Estimated by a model fitted to DFT

Crystal & Space group & System & Functional & Remark & Result \\
\hline
cubic diamond (C) & - & vanadium interstitial next to a substitutional magnesium dopant & ML-estimated HSE & - & binding energy (positive if they attract) (Fermi level at the valence band's top) 2.59 eV \\
HfZrO4 & Pc & extra Be atom between lattice sites as a nearest neighbour of substitutional Ta on the Zr site, an ordered alloy & ML-estimated HSE06 & shallow levels aren't counted & transition level for +3/+1 relative to the VBM 4.17 eV \\